Calculated results with some random noise added

Formula	Space group	System	Method	Remark	Energy lowering upon pairing, F_O(+1) + v_Hf(-4) → F_O–v_Hf(-3) [eV]
monoclinic HfO2	P21/c	nearest-neighbor pair of a vacant hafnium site and fluorine on the oxygen site	approximate HSE06	v_Hf(-4) may not be converged	2.14